Predictions of a model fitted to DFT for materials that may not exist (not first-principles results)

1. sodium chloride (NaCl) (Fm-3m), (100) surface: ML-r2SCAN+rVV10 ionization potential (IP) 7.03 eV
2. In2Te3 (C2/c), (10-1) surface: ML-r2SCAN ionization potential (IP) 5.46 eV
3. (001)-oriented YRb3As2 surface (Immm): ML-r2SCAN+rVV10 ionization potential (IP) 1.77 eV
4. In3AlN4 (Cm), (010) surface: ML-r2SCAN ionization potential (IP) 5.34 eV